Estimated by a model fitted to DFT

[ML-predicted HSE06] 4H-SiC, Cl_C-Ta_C pair: binding energy (positive if they attract) (between neutral defects) = 1.03 eV
[ML-HSE06] zinc-blende GaAs, nearest-neighbour pair of the In-on-Ga substitution and Si on the As sublattice: neutral complex dissociation energy = -0.04 eV
[surrogate HSE06] monoclinic ZrO2, S at an O site beside In on the Zr site (remark: shallow levels aren't counted): thermodynamic charge transition level (+5/+3) from the valence band = 1.11 eV
[ML-predicted HSE06] α-quartz GeO2 (space group P3121), Ca on Ge's site next to Mg on Ge's site (remark: shallow levels aren't counted): -1/-2 transition level relative to the CBM (downward) = 2.16 eV
[ML-HSE06] h-BN (space group P63/mmc), Sb substituting for B next to a F atom at an interstitial site: charge-conserving binding energy for Sb_B(+1) + F_i(-1) → Sb_B–F_i(0) = 2.29 eV
[ML-predicted HSE06] bixbyite In2O3, Na_In-H_i pair (remark: shallow levels aren't counted): location of ε(+1/0) above the valence band edge = 0.53 eV
[ML-predicted r2SCAN] rhombohedral LaAlO3, W(i) in the +3 charge state: diffusion barrier = 2.27 eV
[ML-HSE06] hexagonal La2O3, P_O-Zr_La pair (remark: shallow levels aren't counted): ε(0/-2) − E_V = 4.89 eV
[ML-estimated r2SCAN] monoclinic HfO2, Ni interstitial [+1]: energy barrier for diffusion (excluding formation) = 2.6 eV
[ML-r2SCAN] Y2O3 (space group Ia-3), Mn migration by the vacancy mechanism, bixbyite, on Y's site, paired with a vacancy of Y, charge -2: migration energy = 2.59 eV
[ML-HSE06] zircon, ZrSiO4, nearest-neighbour configuration of a single B atom replacing Si and a single K atom replacing Zr: association energy for B_Si(0) + K_Zr(0) → B_Si–K_Zr(0) = 1.78 eV
[ML-predicted HSE06] β-Si3N4, substitutional Y on the Si site immediately neighbouring the Si monovacancy: binding energy for all-neutral constituents = 2.53 eV
[ML-estimated r2SCAN] bcc Mo, P on Mo moving with a neighbouring V_Mo: migration barrier = 1.47 eV
[surrogate r2SCAN] WS2 (space group P63/mmc), Pd migration by the interstitial mechanism, bulk 2H, charge 0: kinetic barrier to long-range diffusion = 1 eV
[ML-estimated HSE06] zinc-blende ZnS, nearest-neighbor pair of Cl substituting for S and Cl replacing a S atom: defect-pair binding energy for Cl_S(+1) + Cl_S(+1) → Cl_S–Cl_S(+2) = -0.31 eV
[surrogate HSE06] α-quartz SiO2, nearest-neighbour configuration of a single Y atom replacing Si and Li at an interstitial site: Fermi-level-dependent binding energy at the conduction band's bottom = 0.16 eV
[estimated r2SCAN] anatase TiO2, Be on Ti moving with a neighbouring V_Ti in the -6 charge state: diffusion barrier = 1.72 eV
[ML-HSE06] wurtzite GaN (space group P63mc), complex of O in place of one N atom and interstitial Be: binding energy (positive if they attract) (Fermi level at the conduction band's bottom) = 0.04 eV
[estimated HSE06] sinoite (Si2N2O), nearest-neighbor pair of nickel on the silicon site and a Nb_Si substitution: reaction energy gain for Nb_Si(+1) + Ni_Si(-1) → Nb_Si–Ni_Si(0) = 0.99 eV
[ML-r2SCAN] Al2O3 (space group C2/m), tungsten migration by the vacancy mechanism, θ-phase, on Al's site, paired with a vacancy of Al, charge 0: energy barrier for diffusion (excluding formation) = 3.05 eV
[surrogate HSE06] wurtzite ZnO, Si occupying one Zn site paired with Ga occupying one O site at nearest-neighbour distance: binding energy for E_F pinned at the valence band's top = -2 eV
[ML-HSE06] cassiterite (SnO2), complex of a N_O substitution and S at an O site (remark: shallow levels aren't counted): +4/+3 ionization level above the VBM = 0.59 eV
[surrogate r2SCAN] GaSb (space group F-43m), Ga-site Ca with an adjacent Ga vacancy in the +2 charge state, zinc-blende: hopping barrier for long-range diffusion = 1.79 eV
[ML-estimated HSE06] HfZrO4 (space group Pc), Ag_Hf-La_Hf complex, an ordered alloy: binding energy of the -4 complex = -0.23 eV